formula  symmetry  case  method  remark  result
WO2I2  C2/c  (310) surface  ML-r2SCAN+D4  -  surface formation energy 0.2 J/m2
amorphous Zr55B45  -  -  ML-DFT (r2SCAN)  a learned potential made the glass  mass density 6.0 g/cm3